Surrogate-model predictions

* Fm-3m Pd(111) on Fm-3m Th(111): estimated r2SCAN+rVV10 work of separation W_sep 4.68 J/m2